In<sub>2</sub>O<sub>3</sub>(100) (Ia-3) with a Xe(100) (Fm-3m) overlayer by ML-r²SCAN+rVV10 with HSE06 band edges → E<sub>v</sub>(film) - E<sub>v</sub>(substrate) -1.0 eV
YAg3PdO4 in Aea2 by ML-HSE06 hybrid DFT → high-frequency dielectric constant 5.9
PbZr0.25Ti0.75O3/NaSbO3 on SrTiO3(001) by an ML model of a dielectric-dependent hybrid + spin-orbit coupling (remark: this method failed a lab check) → E<sub>c</sub>(second layer) - E<sub>c</sub>(first layer) -1.0 eV
LiTl(110) (Pm-3m) contact to YTaO<sub>4</sub>(001) (P2/c) by ML-r²SCAN+rVV10 with HSE06 band edges (remark: this method failed a lab check) → n-type Schottky barrier 0.7 eV
Cr<sub>2</sub>Pd<sub>9</sub>Pt(0 1 0) surface in Cm, no. 8 by ML-r2SCAN meta-GGA → surface energy σ 1.8 J/m^2
amorphous Ge15Sb10Se56Te19 by ML-r²SCAN+rVV10 (remark: a learned potential made the glass) → elastic modulus 16 GPa
Sr<sub>4</sub>GaTaO<sub>8</sub> in Cmmm, no. 65, one gallium and one tantalum atom with their lattice sites swapped, charge: 0 by ML-r2SCAN meta-GGA → swap energy ΔE<sub>swap</sub> for two nearby atoms 0.6 eV
Cu(001) on Ni2B(112) (CuAl2 structure) by ML-r²SCAN+rVV10 (remark: this method failed a lab check) → interfacial work of separation 3.7 J/m^2
Rh4GeS4 in P21/c, (010) surface by an ML model of the study of adsorption in HSE06 (starting from r²SCAN's structures) → hybrid-DFT (HSE06) adsorption energy for *H -0.3 eV
Nb<sub>2</sub>O<sub>5</sub>(100) (B-type pentoxide structure) covered by Au(001) by ML-r²SCAN+rVV10 with HSE06 band edges → n-type Schottky barrier 0.4 eV
beta-LiVO(PO<sub>4</sub>), neutral oxygen-site vacancy, O-rich by ML-r²SCAN+U → formation energy 4.0 eV
B<sub>6</sub>O(0001) (R-3m)/MgF<sub>2</sub>(101) (P4<sub>2</sub>/mnm) stack by ML-r²SCAN+rVV10 (remark: this method failed a lab check) → interfacial work of separation 1.4 J/m^2
Be<sub>9</sub>Al<sub>2</sub>Zn<sub>6</sub>SiC<sub>10</sub> in P4<sub>1</sub>, no. 76 by ML-HSE06 hybrid DFT → predicted bandgap 1.5 eV
MgSnF4 in Cmc21, (010) surface by ML-r²SCAN+U → ionization potential 6.8 eV
KIn3Cr2VCl12 in P1, (01-1) surface by ML-r2SCAN meta-GGA → surface energy σ 0.1 J/m^2
glassy Ga<sub>2</sub>O<sub>3</sub>–In<sub>2</sub>O<sub>3</sub>–SnO<sub>2</sub> (37.7 mol% Ga<sub>2</sub>O<sub>3</sub>, 37.7 mol% In<sub>2</sub>O<sub>3</sub>, 24.6 mol% SnO<sub>2</sub>) by ML-r²SCAN+rVV10 (remark: a learned potential made the glass) → elastic modulus 115 GPa
glassy (SiO<sub>2</sub>)<sub>0.76</sub>(MgO)<sub>0.198</sub>(Al<sub>2</sub>O<sub>3</sub>)<sub>0.042</sub> by ML-r²SCAN+rVV10 (remark: a learned potential made the glass) → elastic modulus 76 GPa
film of Cd<sub>3</sub>Al on HfO<sub>2</sub>, interfacial oxygen 7 nm⁻² by ML-r2SCAN meta-GGA (remark: a learned potential made the glass; this method failed a lab check) → metal gate effective work function 4.4 eV
NiGe(210) (MnP structure) covered by Cd(0001) by ML-r²SCAN+rVV10 (remark: this method failed a lab check) → interfacial work of separation 1.5 J/m^2
Cs<sub>2</sub>NaTaTe<sub>4</sub>(1 0 1) surface in P4<sub>2</sub>/nnm, no. 134 by ML-r²SCAN+rVV10 → surface energy σ 0.2 J/m^2
Cu<sub>2</sub>In(11-20) surface in R3m, no. 160 by ML-DFT (PBEsol) → surface energy σ 1.2 J/m^2
Po<sub>4</sub>Ir<sub>3</sub>Rh<sub>3</sub> in Pmma, no. 51 by ML-r2SCAN meta-GGA → modulus of rigidity (G) 36 GPa
film of ScZn<sub>12</sub> on 4H-SiC(000-1) by ML-r²SCAN with HSE06 band edges (remark: this method failed a lab check) → n-type Schottky barrier 2.5 eV
ScZn<sub>4</sub> in Pnma, no. 62 by ML-HSE06 hybrid DFT → predicted bandgap 0.0 eV